Surrogate-model predictions

compound  case  theory  result
polar orthorhombic HfO2  Ti atom occupying a Hf site next to a Fe atom at an interstitial site  ML-HSE06  binding energy with the Fermi level at the host's own trapped hole's level 0.38 eV
4H-SiC  substitutional Se on the C site as a nearest neighbour of the Ba_C substitutional defect  ML-predicted HSE06  defect-pair binding energy for Ba_C(-2) + Se_C(+1) → Ba_C–Se_C(-1) 1.11 eV
c-Si  Ag_Si substitution next to a Li atom at an interstitial site  ML-estimated HSE06  charge-conserving binding energy for Ag_Si(-2) + Li_i(+1) → Ag_Si–Li_i(-1) 1.2 eV